- CeTi₇O₁₆ (space group Cm): ML-r2SCAN total (electronic + ionic) dielectric constant 43.1
- AlSb/In0.3125Al0.6875As0.125Sb0.875 on GaSb(001): ML-HSE06 with spin–orbit coupling (remark: this method failed a lab check) VBO (AlSb relative to In₀.₃₁₂₅Al₀.₆₈₇₅As₀.₁₂₅Sb₀.₈₇₅) -0.15 eV
- ML TiS₃ on a Co(0001) electrode: ML-r²SCAN+rVV10 with HSE06 band edges (remark: this method failed a lab check) φBn 0.12 eV
- Y₄Pt₃Cu (space group Pmm2), neutral Y-site vacancy, yttrium chemical potential at its upper limit: ML-r2SCAN defect formation enthalpy ΔHf 3.24 eV
- Nb₂Se₃/6H-SiC(0001) stack: ML-r²SCAN with HSE06 band edges (remark: this method failed a lab check) φBn 0.35 eV
- stannic oxide (space group Pbcn), O-site vacancy, at the defect's most favorable μ limit: ML-r²SCAN with HSE06 band edges (remark: further charges may be stable) defect formation enthalpy with the Fermi energy at midgap -0.60 eV
- a-SiO₂-La₂O₃-Sc₂O₃-Ta₂O₅ (molar ratio 54:20.4:18.2:7.3): ML-r2SCAN (remark: a learned potential made the glass) estimated gap with tail states 4.30 eV
- Zn₄SnGe₃ (space group R3), (101̄4) surface plane: ML-RPBE E_ads(Cl) from RPBE -0.72 eV
- TlCrGeSeS3 (space group P-1), interstitial O: an ML model of the study of a defect (r²SCAN+rVV10, against HSE06's band edges) (remark: further charges may be stable) defect formation enthalpy at mid-gap EF under the growth conditions most favourable to the defect 1.53 eV
- zinc tin arsenide (space group I4̄2d), In dopant on a Sn site: an ML model of the study of a defect (r²SCAN, against HSE06's band edges) (remark: further charges may be stable) defect formation enthalpy at mid-gap EF under the growth conditions most favourable to the defect 0.18 eV
- hafnium in copper at 800 K: ML-r2SCAN grain boundary segregation free energy -0.83 eV
- Ba₄PaCo₂Ru₂O₁₄ (space group P1̄): ML-HSE06 estimated band gap Eg 1.99 eV